Within ML-r²SCAN, Y2CoNiAl4 in Amm2 is found to have an elastic modulus c33 of 150 GPa.

Within ML-r²SCAN, Zr9GeTe15 in P3m1 is found to have an elastic modulus c33 of 53 GPa.

Within ML-r²SCAN, Ca2Ag2Ga in Immm is found to have an elastic modulus c33 of 70 GPa.

Ni2P5Cl16 in P2/c was studied in ML-r2SCAN+U, where its elastic modulus c33 equals 18 GPa.

RuN4O4F6 in P-1 was studied in ML-r2SCAN+rVV10, where its elastic modulus c33 equals 27 GPa.

BaAl3 in Fmmm was studied in ML-r²SCAN, where its elastic modulus c33 equals 84 GPa.

Within ML-r²SCAN, Sr2Ir5Si4 in Fmmm is found to have an elastic modulus c33 of 284 GPa.

RaAgAs in P-6m2 was studied in ML-r²SCAN, where its elastic modulus c33 equals 74 GPa.